Estimates from a network trained on simulations for known or invented materials.

Crystal; Symmetry; System; Method; Result
(11-20) ScNi2Ru surface; No. 194; -; an ML model of the study of adsorption in HSE06 (starting from r2SCAN's structures); E_ads(H) from HSE06 -1.00 eV
(103) TbBiP2O8 surface; No. 119; -; an ML model of the study of adsorption in HSE06 (starting from r2SCAN's structures); E_ads of OH (HSE06) 1.87 eV
CaZrPt2As2; P63/mmc; (10-14) surface; an ML model of the study of adsorption in HSE06 (starting from r2SCAN's structures); E_ads(S) from HSE06 -1.73 eV
(101) Sr3LaAg4 surface; No. 123; -; ML-RPBE; ΔE_H (RPBE) -0.46 eV